Surrogate-model predictions

Task: estimate the ML-predicted r²SCAN+rVV10 result for InF3(01-12)/Ca2Ge(001).
Answer: interface separation energy 2.21 J/m2

Q: What does ML-predicted r²SCAN+rVV10 give for P4/mmm CuAu(001) on I4/mcm Ni2B(101)?
A: The interface separation energy is 4.02 J/m2.